| formula | space group | case | functional | remark | (+1/0) defect level above the top of the valence band [eV] |
|---|---|---|---|---|---|
| CdMg5O6 | C2/m | Fe replacing Mg (FeMg) | ML-r2SCAN with HSE06 band edges | further charges may be stable | 2.93 |
| YZn3N3 | P63/mmc | interstitial H | ML-DD-RSH-CAM | further charges may be stable | 2.09 |